Surrogate-model predictions

We ran estimated HSE06 on a vacancy of Hf next to interstitial N in monoclinic HfO2 (P21/c) (remark: shallow levels aren't counted) and found that its transition level above valence band (-2/-3) is 3.33 eV.